Machine-learning estimates, not calculations

crystal; method; remark; interface separation energy [J/m2]
silver (100)/rhodium (110) junction; estimated r2SCAN+rVV10; -; 2.97
Pnma TiSi(210) on P6222 TaGe2(10-10); estimated r2SCAN+rVV10; -; 2.8
Pd7Se2 (001)/tetragonal germanium dioxide (100) junction; estimated r2SCAN+rVV10; this method failed a lab check: work of separation; 0.64
magnesium tetraboride (100)/cubic cadmium selenide (111)A junction; estimated r2SCAN+rVV10; -; 0.7
Sr2Sn (001)/thulium oxysulfide (0001) junction; estimated r2SCAN+rVV10; -; 1.02
Fm-3m ScB12(100) on P63/mmc AuSn(0001); estimated r2SCAN+rVV10; -; 2.18
vanadium dihydride (111)/potassium hydride (110) junction; estimated r2SCAN+rVV10; this method failed a lab check: work of separation; 0.39
indium bismuthide (001)/magnesium antimonate (001) junction; estimated r2SCAN+rVV10; this method failed a lab check: work of separation; 1.28
zirconium disilicide (001)/antimony (0001) junction; estimated r2SCAN+rVV10; -; 0.78
barium molybdate (001)/thorium oxyselenide (001) junction; estimated r2SCAN+rVV10; -; 0.88
hexagonal silicon nitride (10-10)/InGaP2 (100) [zincblende (110)] junction; estimated r2SCAN+rVV10; -; 1.12
tantalum monoboride (010)/dicobalt silicide (100) junction; estimated r2SCAN+rVV10; -; 6.47
diiron boride (211)/bismuth oxyselenide (103) junction; estimated r2SCAN+rVV10; this method failed a lab check: work of separation; 1.58
Cu2HgSiTe4 (001)/Ba3TiS5 (001) junction; estimated r2SCAN+rVV10; -; 0.75
silicon (100)/copper scandium oxide (11-20) junction; estimated r2SCAN+rVV10; -; 1.52
VIr3 (100)/calcium tungstate (001) junction; estimated r2SCAN+rVV10; this method failed a lab check: work of separation; 2.18
palladium (110)/CZTSe (100) junction; estimated r2SCAN+rVV10; this method failed a lab check: work of separation; 2.48
Y3TaO7 (100)/cadmium cyanamide (01-12) junction; estimated r2SCAN+rVV10; -; 0.9
ruthenium (10-11)/PtSb (10-10) junction; estimated r2SCAN+rVV10; -; 2.72
titanium disilicide (001) (Fddd)/copper dialuminide (110) junction; estimated r2SCAN+rVV10; -; 3.05
platinum dioxide (010)/germanium difluoride (011) junction; estimated r2SCAN+rVV10; -; 1.49
I4/mmm In(101) on F-43m BP(111)B; estimated r2SCAN+rVV10; this method failed a lab check: work of separation; 1.53
cubic cadmium selenide (110)/indium fluoride (10-14) junction; estimated r2SCAN+rVV10; -; 0.88
YRh2 (110)/Ba3SnO (110) junction; estimated r2SCAN+rVV10; -; 1.79